Rough figures, taken from calculations and perturbed at random.

According to approximate HSE, the barrier to long-range migration in three dimensions for Li migration by the interstitial mechanism in BN (F-43m, zinc-blende, charge +1) equals about 1.97 eV.
The approximate r²SCAN number for the barrier to long-range migration in three dimensions of interstitial phosphorus diffusion in cadmium telluride (F-43m, cubic, zinc-blende, -1 charge state) (remark: In r2SCAN, at the highest saddle, a mostly filled level lies 0.28 eV above the host's conduction edge, so with that method's gap the defect may not hold this charge there) is about 0.40 eV.
Within approximate HSE, the barrier to long-range migration in three dimensions for interstitial manganese diffusion in titanium dioxide (I4_1/amd, tetragonal, anatase, +3 charge state, unpaired electrons: 4) comes to 1.36 eV.
The short answer is that the approximate r²SCAN migration energy along [0 0 1] for Ga migration by the interstitial mechanism in ZrSiO4 (I41/amd, zircon-type, charge +1) is about 0.22 eV.
Next is interstitial ruthenium diffusion in titanium dioxide (I4_1/amd, tetragonal, anatase, +2 charge state), where approximate r²SCAN puts the barrier to long-range migration in three dimensions at about 1.57 eV.
We consider interstitial gallium diffusion in tin dioxide (P4_2/mnm, tetragonal, rutile, +3 charge state), for which the approximate HSE migration energy along [0 0 1] is about 0.14 eV.
We report the approximate HSE barrier to long-range migration in three dimensions for N migration by the interstitial mechanism in SrTiO3 (I4/mcm, tetragonal, charge -1) as 1.35 eV.
